Estimates for ideal, clean interfaces

Im$\bar{3}$m K (110)/C2/c BiVO$_{4}$ (11$\bar{1}$) stack by ML-r2SCAN+rVV10 (remark: this method failed a lab check: work of separation) -> work of interfacial separation 1.08 J m-2
P6$_{3}$/mmc Ti$_{2}$GaN (10$\bar{1}$1)/P$\bar{6}$m2 WC (10$\bar{1}$1) stack by ML-r2SCAN+rVV10 -> work of interfacial separation 3.55 J m-2
P4$_{2}$/nmc ZrO$_{2}$ (001)/Cc Cu$_{2}$SiS$_{3}$ (010) stack by ML-r2SCAN+rVV10 -> work of interfacial separation 0.78 J m-2
Fd$\bar{3}$m Fe$_{3}$O$_{4}$ (110)/P4/mmm TiAl (110) stack by ML-r2SCAN+rVV10 -> work of interfacial separation 2.94 J m-2
Pa$\bar{3}$ RuTe$_{2}$ (111)/Fm$\bar{3}$m K$_{2}$S (111) stack by ML-r2SCAN+rVV10 -> work of interfacial separation 0.41 J m-2
Fm-3m Au(100) on R-3m Bi2Te2Se(0001) by ML-r2SCAN+rVV10 (remark: this method failed a lab check: work of separation) -> work of interfacial separation 0.92 J m-2
Fm-3m Ir(110) on I-43d Cu15Si4(110) by ML-r2SCAN+rVV10 -> work of interfacial separation 4.78 J m-2
Pm$\bar{3}$m HoHg (111)/Pm$\bar{3}$m Sc$_{3}$InN (110) stack by ML-r2SCAN+rVV10 -> work of interfacial separation 2.33 J m-2
C2/c Ta$_{6}$S (10$\bar{1}$)/Pm$\bar{3}$m LiTl (110) stack by ML-r2SCAN+rVV10 -> work of interfacial separation 1.81 J m-2
P4/nmm ZrS(001) on Pnma Co2Si(100) by ML-r2SCAN+rVV10 -> work of interfacial separation 2.97 J m-2
CoAl (110) on CaMoO$_{4}$ (001) (scheelite type) by ML-r2SCAN+rVV10 (remark: this method failed a lab check: a work of adhesion's change between two substrates) -> work of separation (WoS) 1.06 J m-2
Pm$\bar{3}$m SrTiO$_{3}$ (110)/Pbcm PbO (100) stack by ML-r2SCAN+rVV10 -> work of interfacial separation 0.42 J m-2
P6$_{3}$/mcm Hf$_{5}$Ge$_{3}$ (0001)/P$\bar{3}$m1 Ta$_{2}$C (10$\bar{1}$0) stack by ML-r2SCAN+rVV10 -> work of interfacial separation 4.8 J m-2
P6$_{3}$/m Nb$_{3}$Se$_{4}$ (11$\bar{2}$0)/Fd$\bar{3}$m C (100) stack by ML-r2SCAN+rVV10 (remark: this method failed a lab check: work of separation) -> work of interfacial separation 1.43 J m-2
Fm$\bar{3}$m Co$_{2}$FeAl (111)/I4/mmm Pt$_{2}$Si (101) stack by ML-r2SCAN+rVV10 -> work of interfacial separation 4.27 J m-2
Fd$\bar{3}$m Bi$_{2}$Sn$_{2}$O$_{7}$ (110)/Pbcn Rh$_{2}$O$_{3}$ (001) stack by ML-r2SCAN+rVV10 -> work of interfacial separation 1.17 J m-2
Pm-3m NbRh3(110) on F-43m AlP(110) by ML-r2SCAN+rVV10 (remark: this method failed a lab check: work of separation) -> work of interfacial separation 3.59 J m-2
P63/mmc WB2(0001) on I41/amd Sn(101) by ML-r2SCAN+rVV10 -> work of interfacial separation 3.16 J m-2
Pnma LaGaO3(001) on R3m BaTiO3(11-20) by ML-r2SCAN+rVV10 -> work of interfacial separation 2.83 J m-2
P6$_{3}$/mcm Y$_{5}$Si$_{3}$ (10$\bar{1}$0)/Pnma YF$_{3}$ (010) stack by ML-r2SCAN+rVV10 (remark: this method failed a lab check: work of separation) -> work of interfacial separation 1.16 J m-2
P$\bar{3}$m1 NiTe$_{2}$ (0001)/P4/nmm ThOS (001) stack by ML-r2SCAN+rVV10 (remark: this method failed a lab check: work of separation) -> work of interfacial separation 0.35 J m-2
P4$_{2}$/mnm RuO$_{2}$ (101)/P6$_{3}$/mmc Re (10$\bar{1}$0) stack by ML-r2SCAN+rVV10 -> work of interfacial separation 3.88 J m-2
R$\bar{3}$ CaPtF$_{6}$ (01$\bar{1}$2)/P3$_{1}$21 GeO$_{2}$ (10$\bar{1}$0) stack by ML-r2SCAN+rVV10 -> work of interfacial separation 1.56 J m-2
Pnma Cr$_{3}$C$_{2}$ (001)/R$\bar{3}$m Ba$_{3}$P$_{2}$O$_{8}$ (01$\bar{1}$5) stack by ML-r2SCAN+rVV10 (remark: this method failed a lab check: work of separation) -> work of interfacial separation 1.21 J m-2
Fm$\bar{3}$m LaBi (100)/P$\bar{4}$2$_{1}$c Pd$_{4}$Se (001) stack by ML-r2SCAN+rVV10 -> work of interfacial separation 2.31 J m-2
I4/mmm WSi2(001) on P42/ncm AuI(001) by ML-r2SCAN+rVV10 (remark: this method failed a lab check: work of separation) -> work of interfacial separation 0.55 J m-2
P42/mnm TaO2(100) on Pm-3m YPt3(111) by ML-r2SCAN+rVV10 -> work of interfacial separation 2.27 J m-2
Pm$\bar{3}$m TiTc (111)/F$\bar{4}$3m AlP (111)B stack by ML-r2SCAN+rVV10 (remark: this method failed a lab check: work of separation) -> work of interfacial separation 3.85 J m-2
Immm V$_{3}$B$_{4}$ (110)/I4/mmm Pt$_{2}$Si (101) stack by ML-r2SCAN+rVV10 -> work of interfacial separation 3.1 J m-2
Fm$\bar{3}$m Cu (100)/R$\bar{3}$ Mo$_{3}$Te$_{4}$ (01$\bar{1}$2) stack by ML-r2SCAN+rVV10 -> work of interfacial separation 1.13 J m-2
Fm$\bar{3}$m SrO (100)/P4$_{2}$/mnm MgH$_{2}$ (100) stack by ML-r2SCAN+rVV10 -> work of interfacial separation 0.58 J m-2
P4/mmm CoPt (100)/Pmmn Cu$_{3}$Sn (100) stack by ML-r2SCAN+rVV10 -> work of interfacial separation 3.22 J m-2